Properties predicted by machine learning for materials that may not exist (not calculations):

C17H21BrO (space group #4) was studied in ML-r2SCAN+rVV10, where its hole eff. mass equals 10.5 m₀.